# Learned estimates of DFT results for possibly hypothetical materials (not first-principles results)

When SrMgCu4 in P-6m2 is calculated with ML-r2SCAN, the free-carrier plasma energy without interband screening is 5.72 eV.

When Th4Al3 in No. 220 is calculated with ML-r2SCAN+rVV10, the free-carrier plasma energy without interband screening is 2.51 eV.

When La2Pd6BiSb in C2/m is calculated with ML-r2SCAN+rVV10, the free-carrier plasma energy without interband screening is 2.85 eV.

When Zr6ZnBi2 in No. 189 is calculated with ML-r2SCAN, the free-carrier plasma energy without interband screening is 2.59 eV.